Estimated by a model fitted to DFT

When Pd in interstitial configuration, q = +1 in Sc2O3 (bixbyite) is calculated with ML-estimated HSE06, the activation energy for migration is 1.29 eV. We ran ML-estimated r2SCAN on mobile interstitial Cr with charge 0 in SiGe, ordered as zinc blende (the real alloy is random) and found that its diffusion barrier is 0.77 eV.